{"compound": "EuTi21Si2Ag2Ge3", "space_group": "P3m1", "system": "(01-12) surface", "method": "ML-RPBE", "RPBE ΔE_ads(*N) [eV]": -3.01}
{"compound": "(40-1)-oriented monoclinic La₅YPt₅Au surface", "space_group": "C2/m", "method": "ML-RPBE", "RPBE ΔE_ads(*O) [eV]": -2.08}
{"compound": "(103)-oriented tetragonal RuPt₄Be surface", "space_group": "P4/mmm", "method": "ML-RPBE", "RPBE ΔE_ads(*H) [eV]": -0.43}
{"compound": "(112)-oriented tetragonal Fe₂NiAl₄ surface", "space_group": "I4/mmm", "method": "ML-RPBE", "RPBE ΔE_ads(*N) [eV]": -0.74}